Machine-learning estimates, not calculations

hexagonal Mg(0001) on palmierite-type Ba3P2O8(01-15)
functional: surrogate r²SCAN+rVV10
remark: this method failed a lab check: work of separation
work of separation: 0.72 J m⁻²

P63/mmc Hf(10-11) on P63/mmc Ti(0001)
functional: surrogate r²SCAN+rVV10
work of separation: 3.9 J m⁻²

P4/mbm YB4(100) on P63/mmc Ti2AlC(0001)
functional: surrogate r²SCAN+rVV10
work of separation: 3.12 J m⁻²

hexagonal Hf(10-10) on anti-ThCr2Si2-type Gd2BiO2(101)
functional: surrogate r²SCAN+rVV10
work of separation: 2.74 J m⁻²

P6/mmm ScB2(10-11) on P63/mcm Ta5N6(0001)
functional: surrogate r²SCAN+rVV10
work of separation: 3.04 J m⁻²

hexagonal CuS(0001) on cubic TaIr3(111)
functional: surrogate r²SCAN+rVV10
work of separation: 2.6 J m⁻²

R-3m SrCN2(01-12) on P42/mnm SnO2(110)
functional: surrogate r²SCAN+rVV10
work of separation: 1.11 J m⁻²

cubic TiRu(100) on cubic BaO(100)
functional: surrogate r²SCAN+rVV10
remark: this method failed a lab check: work of separation
work of separation: 1.36 J m⁻²

Sn(100) on Pt-ended PtCoO2(0001) (delafossite structure)
functional: surrogate r²SCAN+rVV10
remark: this method has passed no lab check, and failed one on pairs that react
work of separation: 4.09 J m⁻²

β-DyH2(110) on orthorhombic YF3(010)
functional: surrogate r²SCAN+rVV10
remark: this method failed a lab check: work of separation
work of separation: 0.79 J m⁻²

Im-3m Nb(100) on Fm-3m DyH2(110)
functional: surrogate r²SCAN+rVV10
work of separation: 2.24 J m⁻²

orthorhombic Ni2Si(101) on stannite-type Cu2CdSnTe4(001)
functional: surrogate r²SCAN+rVV10
remark: this method failed a lab check: work of separation
work of separation: 1.5 J m⁻²

δ-TaNi3(001) on rhombohedral Y6WO12(10-11)
functional: surrogate r²SCAN+rVV10
remark: this method failed a lab check: work of separation
work of separation: 2.13 J m⁻²

cubic HfRu(100) on cubic CoSi2(110)
functional: surrogate r²SCAN+rVV10
work of separation: 4.67 J m⁻²

Ce(111) in contact with sinoite-type Si2N2O(110)
functional: surrogate r²SCAN+rVV10
remark: this method failed its lab check
work of separation: 2.62 J m⁻²

cubic SnTe(100) on β-BeO2H2(001)
functional: surrogate r²SCAN+rVV10
work of separation: 0.44 J m⁻²